Machine-learning estimates for real and hypothetical materials (not calculations).

When Ca13In2 in P-1, #2 is calculated with ML-r²SCAN+rVV10, the E_coh per atom is 2.41 eV/atom.
We ran ML-DFT-r2SCAN on SbPdZnIn in P4mm and found that its 11 component of the elastic stiffness tensor in Voigt notation is 109 GPa.
When YAuSe2 in Pmn21, #31 is calculated with ML-r²SCAN+rVV10, the vib. free energy (100 K) is 12.3 meV per atom.
We ran ML-r²SCAN+rVV10 on RaSr3Ca7Mg6Te17 in P21/m, #11 and found that its vib. free energy (1000 K) is -481 meV per atom.
When Ba5SnTe6 in C2/m, #12 is calculated with ML-r²SCAN+rVV10, the vib. free energy (100 K) is 2.5 meV per atom.
When O on N's site in CeZr23N32 in I-43d is calculated with ML-DFT-HSE06 (remark: further charges may be stable), the E_CBM - E(+/0) is 0.02 eV.
We ran ML-DFT-r2SCAN on Hf4Re2N in Fd-3m, #227 and found that its lightness (L*) is 78.7.
We ran ML-DFT-r2SCAN on BaSr2Ag3 in P4/mmm, #123 and found that its intensity reflection coefficient at 633 nm is 33.7 %.
We ran ML-DFT-r2SCAN on Na2CrWN4 in P1, #1 and found that its energy distance to the next-lowest conduction band with the same spin orientation is 0.25 eV.
We ran ML-DFT-r2SCAN on Sr4RuIr in Cmc21, #36 and found that its DOS at the Fermi level is 0.621 per eV per atom.
We ran an ML model of an independent-particle absorption spectrum (r²SCAN, shifted to HSE06's gap) on Hg7S8 in Amm2, #38 and found that its optical constant n at 589 nm is 2.98.
When SnScAuSe3 in Cmcm, #63 is calculated with ML-r²SCAN shifted to the HSE06 gap + spin-orbit coupling, the birefringence Δn at 589 nm is 0.66.
When NbIr in Fd-3m, #227 is calculated with ML-DFT-r2SCAN, the energy advantage of parallel spin alignment over the best alternative arrangement is 3 meV per magnetic atom.
When Ba5Al in Cmmm is calculated with ML-DFT-r2SCAN, the 12 component of the elastic stiffness tensor in Voigt notation is 4 GPa.
We ran ML-DFT-r2SCAN on La4MgCo in F-43m and found that its intensity reflection coefficient at 633 nm is 66.2 %.
When FeZn2Si in P63/mmc, #194 is calculated with ML-DFT-r2SCAN, the ratio of absorption cross-section to particle volume for a small sphere suspended in water at wavelengths of 700 to 1350 nm is 5.06 μm²/μm³.
We ran ML-DFT-r2SCAN on Y2Zn16Si in R3m and found that its quasi-static Q_LSPR (−ε_1/ε_2) at 633 nm is 0.01.
When Sr4Mg2In6PdAu7 in I4/mmm, #139 is calculated with ML-DFT-r2SCAN, the λ × ρ_0 is 15.5 ×10⁻¹⁶ Ω m².
We ran ML-DFT-r2SCAN on Y6HfO12 in R-3, #148 and found that its arithmetic mean of the phonon frequencies is 310 1/cm.
We ran ML-DFT-r2SCAN on Li2TaGa in F-43m, #216 and found that its imaginary dielectric function ε_2 (interband only) at 0.75 eV is 33.0.
When NiPd2As3 in R-3c, #167 is calculated with ML-DFT-r2SCAN, the position of the lowest plasmon resonance is 18.5 eV.
We ran ML-r²SCAN + spin-orbit coupling on SrGaIrO5 in P1, #1 and found that its VB spin splitting is 48.06 meV.
When KLi2BSe3 in Pmmn, #59 is calculated with ML-r²SCAN + spin-orbit coupling, the conduction-electron spin splitting is 0.0 meV.
When Zr2Ni3Zn4Ga in P-4m2, #115 is calculated with ML-DFT-r2SCAN, the ratio of absorption cross-section to particle volume for a small sphere suspended in water at wavelengths of 400 to 700 nm is 17.6 μm²/μm³.
When Sr2Cd2Sn3O10 in P-1, #2 is calculated with ML-DFT-r2SCAN, the 44 component of the elastic stiffness tensor in Voigt notation is 54.2 GPa.
We ran ML-r²SCAN shifted to the HSE06 gap on Bi6HfO8(PO4)2 in C2, #5 and found that its Abbe coefficient is 26.8.
When Ba2TaN3 in P-1 is calculated with ML-DFT-r2SCAN, the 44 component of the elastic stiffness tensor in Voigt notation is 33.1 GPa.
When Er3Ni3Al in Cmcm, #63 is calculated with ML-DFT-r2SCAN, the ratio of absorption cross-section to particle volume for a small sphere suspended in water at wavelengths of 700 to 1350 nm is 5.20 μm²/μm³.
When CaIn2S4 in Cmcm is calculated with ML-DFT-r2SCAN, the theoretical minimum κ_L is 0.753 W/m·K.
When Na5Ca4(AsO4)4F in I-4, #82 is calculated with ML-DFT-r2SCAN, the valence-band separation E_v1 − E_v2 is 0.003 eV.
We ran ML-DFT-r2SCAN on Ba3Sc2MoO9 in P-3m1, #164 and found that its electron effective mass along c is 1.95 mₑ.
When C14H12N2Se5Fe in P21, #4 is calculated with ML-r²SCAN+rVV10 shifted to the HSE06 gap, the photon energy hν at the 1 per micron onset of direct absorption is 2.07 eV.